Task: estimate the ML-r2SCAN+U result for GaZrNbO6 in P42nm.
Answer: estimated band gap Eg 2.80 eV

Task: estimate the ML-r2SCAN meta-GGA result for ErCrIn5As in Cmmm, #65 (remark: 4f levels left out).
Answer: estimated band gap Eg 0.00 eV

Q: What does ML-r2SCAN meta-GGA give for Y12Ag9Sn18As5P10 in Pmmm, #47?
A: The estimated band gap Eg is 0.00 eV.

Task: estimate the ML-r2SCAN meta-GGA result for Rh6GaAl in Cmmm, #65.
Answer: estimated band gap Eg 0.00 eV

Task: estimate the ML-r2SCAN meta-GGA result for Mn5Mo5Ru4Rh6 in P42mc, #105.
Answer: estimated band gap Eg 0.00 eV

Q: What does ML-r2SCAN meta-GGA give for Sc2ZrC2 in R-3m, #166?
A: The estimated band gap Eg is 0.00 eV.

Q: What does ML-r2SCAN+rVV10 give for BaHgPaCl6 in P-31c, #163?
A: The estimated band gap Eg is 1.19 eV.

Q: What does ML-r2SCAN meta-GGA give for Ca3CrO4 in Pmmm?
A: The estimated band gap Eg is 0.98 eV.